These calculated values have been blurred a little, so none is exact

Task: estimate the approximate HSE06 result for C on O's site next to Zr on Hf's site in HfO2 (Pca21).
Answer: E_bind for neutral defects (positive means attraction) -0.27 eV

Task: estimate the approximate r2SCAN result for interstitial F (F_i) diffusion in corundum Al2O3 (R-3c) (charge state +1) (remark: At the highest saddle the closed shell isn't the lowest electronic state).
Answer: migration barrier in the (0 0 1) plane 1.59 eV